Estimates from a network trained on simulations for known or invented materials:

According to ML-DFT-r2SCAN, a (0001) slab of BeHfN2 (No. 166) (from the bulk band edges) has an ionization potential of 4.8 eV.
At the ML-DFT-r2SCAN level, a (20-1) slab of Pd2O(PO4)2 (No. 12) (from the bulk band edges) shows an ionization potential of 8.6 eV.
According to ML-DFT-HSE06, a (01-12) slab of Ca4Al2Sb2Se3 (No. 164) (from the bulk band edges) has an ionization potential of 3.6 eV.
According to ML-DFT-r2SCAN, a (10-2) slab of Ho2OSe2 (No. 14) (from the bulk band edges) (remark: 4f levels left out) has an ionization potential of 5.7 eV.
According to ML-DFT-r2SCAN, a (011) slab of Mg2Fe12RuC3O16 (No. 2) (from the bulk band edges) has an ionization potential of 4.4 eV.
According to ML-DFT-HSE06, a (101) slab of K2Ce3Ag2O9 (No. 8) (from the bulk band edges) has an ionization potential of 5.3 eV.
At the ML-r²SCAN+U level, the (110) surface of LaWO4 (C2/c) (from the bulk band edges) shows an ionization potential of 2.7 eV.
At the ML-r²SCAN+rVV10 level, the (110) surface of CuGa2AsTe2 (Cmc21) (from the bulk band edges) shows an ionization potential of 4.7 eV.